Machine-learning estimates, not calculations

PdSi (011) on Co₂Si (100) by ML-estimated r2SCAN+rVV10 → interfacial work of separation 4.07 J m-2
Nb(110) on Ti-ended Ti3SiC2(0001) (312 MAX structure) by ML-estimated r2SCAN+rVV10 (remark: this method has passed no lab check, and failed one on pairs that react) → interfacial work of separation 4.44 J m-2
Fm-3m LaP(100) on F-43m ZnTe(100) by ML-estimated r2SCAN+rVV10 → interfacial work of separation 1.04 J m-2
Ni₃Si (111) on ZrB₂ (0001) by ML-estimated r2SCAN+rVV10 → interfacial work of separation 4.97 J m-2